Surrogate-model predictions (not simulated directly)

With ML-HSE06, on the structure from r2SCAN+U, we obtain for orthorhombic NbCoSi2O8 in Immm an electronic permittivity of 4.39.

With ML-DFT-HSE06, we obtain for monoclinic Ca3Hf2SnTe4Pb2S18 in P2_1/m an electronic permittivity of 7.70.

With ML-DFT-HSE06, we obtain for rhombohedral Ag3Ba10S2Br3O8 in R-3m an electronic permittivity of 3.94.

Calculations on rhombohedral Co3Al3Mg2Sm9S23 in R3c with ML-DFT-r2SCAN yield an electronic permittivity of 6.97.